Estimated by a model fitted to DFT

monoclinic HfO<sub>2</sub> (space group P2<sub>1</sub>/c, monoclinic), Zr atom occupying a Hf lattice site paired with a Be atom occupying a Hf lattice site (Zr<sub>Hf</sub>–Be<sub>Hf</sub>) by surrogate HSE06 => E<sub>bind</sub> for Be<sub>Hf</sub><sup>0</sup> + Zr<sub>Hf</sub><sup>0</sup> ⇌ (Be<sub>Hf</sub>–Zr<sub>Hf</sub>)<sup>0</sup> (energy released on pairing) 0.14 eV